We used a machine-learned model to estimate what the named method would give for every value below; these are not calculations or measurements. Some random noise has been added.

Within the estimated r²SCAN approximation, the segregation energy (negative when the best interface site is more stable than a site inside the semiconductor) for an extra F atom between lattice sites at an interface site in the HfOs (relaxed from COD 1523505)/Si(110) stack (remark: an idealized interface) takes the value -1.36 eV.
The estimated HSE06 prediction for the overall cluster binding energy (all species neutral, positive when more stable than the fully separated parts) of a vacancy decorated with three B and one As on adjacent substitutional sites in diamond-cubic germanium is 1.9 eV.
The E_bind for neutral pair from neutral constituents (> 0 is attractive) for a sulfur interstitial defect complexed with carbon incorporated on the magnesium sublattice in rock-salt magnesium oxide, according to estimated HSE06, is 6.4 eV.
With exchange and correlation described by estimated HSE06, the Eb for neutral defects (positive = bound) for the P_O–Pt_N complex in disilicon dinitride oxide (Cmc2₁, orthorhombic) is about 1.0 eV.
This section concerns a substitutional Ga atom at the a-Sc0.9Hf0.1O1.55/Si(100) interface (remark: an idealized interface; a learned potential made the glass), whose interfacial segregation energy in estimated r²SCAN is 0.2 eV.
We report the estimated HSE06 pair binding energy for neutral pair from neutral constituents (isolated defects minus complex) for a Br–Hf defect pair (Br_Ge–Hf_i) in zinc-blende Si0.5Ge0.5 (ordered alloy structure) as 2.4 eV.
